A fitted model's guesses for possibly hypothetical materials (not calculations)

TaIr$_3$–AlGaN$_2$(0001) interface by ML-r²SCAN with HSE06 band edges (remark: this method failed a lab check) => φ$_{Bn}$ 2.32 eV
VGa$_7$CoSn$_{10}$ (P$\bar{4}$2m) by ML-r²SCAN => Drude plasma energy ħΩ_p 2.68 eV